Estimated by a model fitted to DFT

| crystal | functional | remark | work of separation [J/m²] |
|---|---|---|---|
| Pnma Cr3C2(001) on R-3m Ba2NF(10-14) | ML-estimated r²SCAN+rVV10 | this method failed a lab check: work of separation | 1.88 |
| Tl (0001) on a rock salt-structured NbN (110) substrate | ML-estimated r²SCAN+rVV10 | this method has passed no lab check, and failed one on pairs that react | 1.68 |
| HfO2 (001) [P42/nmc] covered by Ti3O (10-11) [P-31c] | ML-estimated r²SCAN+rVV10 | this method failed a lab check: work of separation | 2.5 |
| KCuO2 (010) [Cmcm] covered by Pt2B (10-10) [P63/mmc] | ML-estimated r²SCAN+rVV10 | this method failed a lab check: work of separation | 0.43 |
| NiSi (111) [Pnma] covered by Hf2S (0001) [P63/mmc] | ML-estimated r²SCAN+rVV10 | - | 4.74 |
| MnPt (110) [P4/mmm] covered by Ta (111) [Im-3m] | ML-estimated r²SCAN+rVV10 | - | 4.22 |
| BaNb4O6 (001) [P4/mmm] covered by NbN (100) [Fm-3m] | ML-estimated r²SCAN+rVV10 | - | 1.28 |
| ZrGe (110) [Pnma] covered by WC (10-10) [P-6m2] | ML-estimated r²SCAN+rVV10 | - | 2.89 |